Estimates from a network trained on simulations for possibly hypothetical materials (not calculations)

monoclinic Mg₂BN₂Cl (C2/c) / ML-r2SCAN meta-GGA / CBM effective mass 0.40 m₀
monoclinic CaCdSi₂N₄ (Pc), neutral nitrogen vacancy (V_N), nitrogen-rich environment / ML-r2SCAN meta-GGA / formation energy 4.16 eV
monoclinic Ni₆Cu₃C₆N₄O₁₂ (P2₁/m) / ML-HSE06 hybrid DFT / formation energy -0.75 eV atom⁻¹
orthorhombic PbCaRb₂Sb₂ (Ibam) / ML-r2SCAN+rVV10 / incompressibility 18.2 GPa
W₅Si₃ on Si(111), with Zn segregation / ML-r2SCAN with HSE06 band edges (remark: this method failed a lab check) / Schottky barrier Φ_n 0.58 eV
Si₀.₇₄Al₀.₂Y₀.₀₆O₁.₈₇ glass / ML-r2SCAN meta-GGA (remark: a learned potential made the glass) / ΔE_f -2.99 eV atom⁻¹
PrAlWO6 (P-31c), (10-12) surface / an ML model of the study of adsorption in HSE06 (starting from r2SCAN's structures) / E_ad of H using HSE06 -0.10 eV
a-Al₂O₃/Hf₃Sb interface / ML-r2SCAN meta-GGA (remark: a learned potential made the glass) / ideal work of separation with unrelaxed surfaces 1.72 J/m^2
(120)-oriented orthorhombic CaSr₈BaSi₄Se₈ surface (Pmn2₁) / ML-RPBE / E_ad of H using RPBE 0.01 eV
(101̄1)-oriented rhombohedral Co₈NiTi₂Hf surface (R3m) / ML-r2SCAN meta-GGA / surface energy 2.49 J/m^2
amorphous Si50Sc50 oxynitride with 40% N / an ML model of a learned potential / ρ 3.31 g/cm3
monoclinic Ta₂Se₃(101̄)/tetragonal Pt₂Ge(112) interface / ML-r2SCAN+rVV10 (remark: this method failed a lab check) / work of separation 0.89 J/m^2
B₀.₆₄Si₀.₂₃La₀.₁₃O₁.₆₁₅ glass / ML-r2SCAN+rVV10 (remark: a learned potential made the glass) / ρ 2.80 g/cm3
ZrS₃ monolayer supported on Ag(100) / ML-r2SCAN+rVV10 with HSE06 band edges (remark: this method failed a lab check) / Schottky barrier Φ_n 0.09 eV
Si₀.₄Ge₀.₃₈Al₀.₁₉B₀.₀₃O₁.₈₉ glass / ML-r2SCAN meta-GGA (remark: a learned potential made the glass) / static relative permittivity 5.03
Si0.6875Ge0.3125/GaAs0.1875Sb0.8125 on GaAs(001) / ML-HSE06+SOC (remark: this method failed a lab check) / valence band step from GaAs₀.₁₈₇₅Sb₀.₈₁₂₅ to Si₀.₆₈₇₅Ge₀.₃₁₂₅ -0.81 eV
(010)-oriented monoclinic Mg₂ZnTe₃ surface (Cc), from the bulk band edges / ML-r2SCAN meta-GGA / VBM depth below vacuum 5.90 eV
Au₅Sn on 6H-SiC(0001) / ML-r2SCAN with HSE06 band edges (remark: this method failed a lab check) / Schottky barrier Φ_n 1.26 eV
orthorhombic ZrPtGe(001)/CaCu5-type ThIr₅(0001) interface / ML-r2SCAN+rVV10 (remark: this method failed a lab check) / work of separation 4.78 J/m^2
tetragonal tungsten tetrachloride oxide (WOCl₄) (I4), nitrogen substitutional on oxygen (N_O) / ML-DD-RSH-CAM (remark: further charges may be stable) / ε(0/−1) − E_v 2.19 eV
hexagonal BaSrSO₃F₂ (P6₃) / ML-HSE06 hybrid DFT / electronic part of the relative permittivity (ε_el) 2.62
Ti2Nb14AlSb7C12 (P-3m1), Nb migration by the vacancy mechanism, path: the easiest / ML-r2SCAN on a learned potential's paths / migration barrier E_m 3.20 eV
Hf₀.₄₈Si₀.₂₉La₀.₁₅Nb₀.₀₈O₁.₉₆₅ glass / ML-r2SCAN+rVV10 (remark: a learned potential made the glass) / energy of formation -3.44 eV atom⁻¹
KSCAs (R3m), interstitial As / ML-HSE06 hybrid DFT (remark: further charges may be stable) / ε(0/−1) − E_v 1.55 eV